Estimates, from a fitted model

fwiw the ML-estimated Poisson's ratio ν of Mg3SrIn is 0.26